Learned estimates of DFT results for known or invented materials:

amorphous Ga₀.₇₂Si₀.₁₄Al₀.₁₄O₁.₅₇ was studied in ML-r2SCAN+rVV10 (remark: a learned potential made the glass), where its Young's modulus equals 109 GPa. MgCaSrSbP (space group #33) was studied in ML-r2SCAN+rVV10, where its hole mass equals 0.52 m_e. Within ML-r²SCAN, YIn₃O₆ (space group #146) (temperature: 300) is found to have a mean lattice thermal conductivity with one isotope of each element at 300 K by the Boltzmann equation in r2SCAN of 10.4 W/(m K). Within ML-r²SCAN, the Al₄MoC₃(101̄1) surface (space group #164) is found to have a work function of 4.04 eV. the Ga₂TeS₂(110) surface (space group #109) was studied in ML-r²SCAN, where its ionization potential equals 5.75 eV. Within ML-r2SCAN and r2SCAN+rVV10, TmCsSe₂ (space group #166) is found to have a static dielectric constant of 11.5. Within ML-r2SCAN+rVV10, MgHgCd2Se4 (space group I-42m) is found to have a mean linear thermal expansion at 300 K of 3.8 ppm/K. Within an ML model of a learned potential, amorphous As₁₈S₇₃Si₉ is found to have a density of 2.28 g/cm³.